{"formula": "bilayer LaHI2", "xc": "ML-r2SCAN+rVV10", "remark": "this method failed a lab check", "energy per unit area required to separate the layers [J m⁻²]": 0.206}
{"formula": "bilayer NiFeTe3", "xc": "ML-r2SCAN+rVV10", "remark": "this method failed a lab check", "energy per unit area required to separate the layers [J m⁻²]": 0.462}
{"formula": "BL V₂Te₂O₇F₂", "xc": "ML-r2SCAN+rVV10", "remark": "this method failed a lab check", "energy per unit area required to separate the layers [J m⁻²]": 0.795}
{"formula": "BL In₂Si₄O₁₁", "xc": "ML-r2SCAN+rVV10", "remark": "this method failed a lab check", "energy per unit area required to separate the layers [J m⁻²]": 0.312}
{"formula": "BL As₂O₃", "xc": "ML-r2SCAN+rVV10", "remark": "this method failed a lab check", "energy per unit area required to separate the layers [J m⁻²]": 0.285}
{"formula": "BL NaSbO₂", "xc": "ML-r2SCAN+rVV10", "remark": "this method failed a lab check", "energy per unit area required to separate the layers [J m⁻²]": 0.317}
{"formula": "BL CuInAs₂O₆", "xc": "ML-r2SCAN+rVV10", "remark": "this method failed a lab check", "energy per unit area required to separate the layers [J m⁻²]": 0.376}
{"formula": "BL FrSiTe₃", "xc": "ML-r2SCAN+rVV10", "remark": "this method failed a lab check", "energy per unit area required to separate the layers [J m⁻²]": 0.261}